Within ML-r²SCAN with HSE06 band edges, a nitrogen dopant on an oxygen site in orthorhombic lanthanum rhodate (in the growth that favours it most) (remark: further charges may be stable) is found to have a formation energy with Fermi level in mid gap of 2.70 eV.
A native oxygen interstitial in RbTaTeO6 in No. 19 (in the growth that favours it most) was studied in ML-r²SCAN with HSE06 band edges (remark: further charges may be stable), where its formation energy with Fermi level in mid gap equals 2.49 eV.